Estimated by a model fitted to DFT

With surrogate r2SCAN+rVV10, we obtain for I-42d SiO2(110) on I41/a CaWO4(112) an interfacial work of separation of 1.5 J m-2.
With surrogate r2SCAN+rVV10, we obtain for YAg(100) with a nickel antimonide (10-10) overlayer an interfacial work of separation of 2.5 J m-2.
Calculations on hexagonal molybdenum ditelluride (0001) with a beryllium(0001) overlayer with surrogate r2SCAN+rVV10 (remark: this method failed a lab check: work of separation) yield an interfacial work of separation of 0.4 J m-2.
Calculations on nickel nitride (0001) with a Mn2Au(001) overlayer with surrogate r2SCAN+rVV10 yield an interfacial work of separation of 4.2 J m-2.